Cu5O2(VO4)2(112) (space group P-1), from the bulk band edges
functional: ML-r²SCAN
E_vac − E_VBM: 6.5 eV